Task: estimate the ML-HSE result for S on Ge's site in GeS2 (C2/m) (remark: further charges may be stable).
Answer: (0/1+) defect level above the top of the valence band 0.8 eV

Task: estimate the ML-HSE result for In<sub>i</sub> in NaCdIn<sub>2</sub>GaSe<sub>6</sub> (C2) (remark: further charges may be stable).
Answer: (0/1+) defect level above the top of the valence band 2.0 eV

Q: What does ML-HSE give for C<sub>N</sub> in SrBe<sub>2</sub>N<sub>2</sub> (I4/mcm) (remark: further charges may be stable)?
A: The (0/1+) defect level above the top of the valence band is 0.7 eV.

Task: estimate the ML-DD-RSH-CAM result for Si<sub>Al</sub> in Y<sub>3</sub>AlO<sub>6</sub> (Cmc2<sub>1</sub>) (remark: further charges may be stable).
Answer: (0/1+) defect level above the top of the valence band 6.6 eV

Q: What does ML-DD-RSH-CAM give for N<sub>Mg</sub> in magnesium cyanamide (Cmcm) (remark: further charges may be stable)?
A: The (0/1+) defect level above the top of the valence band is 1.5 eV.

Q: What does ML-HSE give for Se on As's site in SiAs4Se8 (F-43m) (remark: further charges may be stable)?
A: The (0/1+) defect level above the top of the valence band is 0.7 eV.

Q: What does ML-DD-RSH-CAM give for V<sub>Na</sub> in Na<sub>3</sub>Mg<sub>5</sub>Cd<sub>2</sub>Ga<sub>3</sub>Se<sub>13</sub> (Cm) (remark: further charges may be stable)?
A: The (0/1+) defect level above the top of the valence band is 0.4 eV.

Q: What does ML-r2SCAN+rVV10 with HSE06 band edges give for F<sub>S</sub> in CsDyS<sub>2</sub> (R-3m) (remark: further charges may be stable; 4f levels left out)?
A: The (0/1+) defect level above the top of the valence band is 3.0 eV.